# Output of a DFT surrogate (not calculations)

According to ML-r2SCAN, PtCuAc2O6 in C2/m, No. 12 has a conduction-band effective mass of 3 mₑ.